Note: every value here is a machine-learned estimate of the named method's result; none was calculated or measured. Some random noise has been added.

The relaxed work of separation (cost per unit area of detaching the film, with the impurity on the more favourable face) for Cu(001) on Al-ended V2AlC(0001) (211 MAX structure) with Zr at a coverage of 0.81 ML trapped beneath the film (remark: not checked against measurements), according to surrogate r2SCAN, is about 3.2 J/m2.
In this work, the interfacial segregation energy (energy at the preferred interface site, taking the semiconductor interior as zero) for an extra Al atom between lattice sites at the interface of Si(001) with an overlayer of HfGe2 (remark: an idealized interface) at the surrogate r2SCAN level is about -2.1 eV.
Within the surrogate r2SCAN+rVV10 approximation, the interfacial work of separation (both surfaces relaxed, impurity retained by the one that binds it more strongly) for KCl(001) (rock salt structure) covered first with an amount of B equivalent to 0.69 ML and then with Au(111) (remark: this method failed a lab check: a work of adhesion's change between two substrates) takes the value 0.50 J/m².
According to surrogate r2SCAN+rVV10, the work of adhesion (energy per area to part the interface into relaxed surfaces, leaving the impurity where the energy is lower) for the Ca(111)/aluminium diboride-type ScB2(10-11) junction incorporating 1.44 ML of S (remark: this method has passed no lab check, and failed one on pairs that react) equals 1.0 J/m².
Result for the vacancy-centred Zn2V cluster in silicon after capturing a single F interstitial, surrogate HSE06 level, interstitial trapping energy (energy before capture minus energy after, neutral charge states throughout): about 3.0 eV.
We consider a vacancy with three Bi on neighbouring lattice sites in germanium after capturing the Hf_i defect, for which the surrogate HSE06 interstitial binding energy (relative to the existing neutral cluster and a distant neutral interstitial, positive if bound) is 1.8 eV.
Here the pair binding energy (neutral charge states, negative if unbound) for Cr at an interstitial site and an extra Ta atom between lattice sites side by side in θ-Al2O3 is given by surrogate HSE06 as 1.95 eV.
The surrogate HSE06 interstitial binding energy (relative to the existing neutral cluster and a distant neutral interstitial, positive if bound) for an interstitial W atom attached to a monovacancy with two In substituted in its first shell in germanium is 2.31 eV.
Modelling one Ti atom adsorbed on the sheet with an added Hf atom on top of the layer as its nearest neighbour in monolayer WS2 with surrogate HSE06, one finds that the pair binding energy (neutral charge states, negative if unbound) is about 1.17 eV.
Based on surrogate r2SCAN, the solute segregation energy (energy with the dopant at its preferred interface site less that with it in the semiconductor) for interstitial Zr in the interfacial region of Cu2As/Si(001) (remark: an idealized interface) is estimated at -2.0 eV.
Modelling HfO2 (P21/c) with the Au interstitial sitting right next to interstitial Zr with surrogate HSE06, one finds that the pair binding energy (energy of the isolated neutral defects minus that of the neutral pair) is about 2.8 eV.
